{"compound": "WBe2O4", "space_group": "C2/c", "system": "antisite Be on the W sublattice, growth conditions giving the lowest defect formation energy", "method": "ML-r²SCAN with HSE06 band edges", "remark": "further charges may be stable", "formation energy with Fermi level in mid gap [eV]": 2.21}